an ML model of a dielectric-dependent hybrid+SOC gives the Ca0.5Sr0.5HfO3/Pb0.5Ba0.5SnO3 interface, strained to Y0.5Bi0.5ScO3 (001) (remark: this method failed a lab check) an Ec(second layer) - Ec(first layer) of -2.81 eV.